Estimated by a model fitted to DFT

The Ge_Mg-V_Mg complex in MgO in Fm-3m was studied in ML-predicted HSE06 (remark: shallow levels aren't counted), where its ε(0/-2) − E_V equals 5.09 eV.